Rough figures, taken from calculations and perturbed at random

crystal & symmetry & system & method & remark & result \\
\hline
diamond-cubic germanium & Fd$\bar{3}$m & ($\mathrm{V_{Ge}}$ + $\mathrm{Al_{Ge}}$) complex & approximate HSE06 & Al_Ge–v_Ge(-2) may not be converged & pairing energy (positive means attraction) for ($\mathrm{Al_{Ge}}$-$\mathrm{V_{Ge}}$)$^{-2}$ from $\mathrm{Al_{Ge}}^{-1}$ + $\mathrm{V_{Ge}}^{-1}$ 0.98 eV \\
α-quartz silica & - & ($\mathrm{Zr_{Si}}$ + $\mathrm{Hf_{Si}}$) complex & approximate HSE06 & - & pairing energy (positive means attraction) for ($\mathrm{Hf_{Si}}$-$\mathrm{Zr_{Si}}$)$^{-1}$ from $\mathrm{Hf_{Si}}^{0}$ + $\mathrm{Zr_{Si}}^{-1}$ 0.49 eV \\